Predictions of a model fitted to DFT for known or invented materials (not calculations):

With ML-r2SCAN meta-GGA, we obtain for the (10-11) surface of rhombohedral TiNbC<sub>2</sub> (space group R-3m) a surface energy of 3.16 J/m2.
Calculations on the (01-18) surface of rhombohedral Ba<sub>3</sub>Au<sub>2</sub> (space group R-3m) with ML-r2SCAN meta-GGA yield a work function of 2.34 eV.
With ML-HSE06 hybrid DFT, we obtain for the (010) surface of monoclinic CsI<sub>4</sub> (space group P2<sub>1</sub>/c) (from the bulk band edges) an ionization energy of 6.17 eV.
With an ML model of a dielectric-dependent hybrid + spin-orbit coupling, we obtain for the LaScO<sub>3</sub>–KSb<sub>0.75</sub>Ta<sub>0.25</sub>O<sub>3</sub> heterointerface on a (001) PrScO<sub>3</sub> substrate (remark: this method failed a lab check) an electron barrier from the first layer into the second of -3.81 eV.
With ML-r2SCANh, we obtain for tetragonal Cs<sub>16</sub>LiAl<sub>7</sub>As<sub>8</sub>Se<sub>32</sub> (space group I-4) a static permittivity of 8.1.
Calculations on the N<sub>S</sub> defect in cubic cadmium sulfide (CdS) (space group F-43m) with ML-r2SCAN with HSE06 band edges (remark: further charges may be stable) yield a transition level above valence band (0/-1) of 0.67 eV.
Calculations on the (14-50) surface of rhombohedral La<sub>3</sub>Pt<sub>4</sub> (space group R-3) with ML-RPBE yield an adsorption energy of CO by RPBE of -1.10 eV.
With ML-r2SCAN+rVV10 with HSE06 band edges, we obtain for N on S's site in YS3 (space group Aea2) (remark: further charges may be stable) a transition level above valence band (0/-1) of 1.12 eV.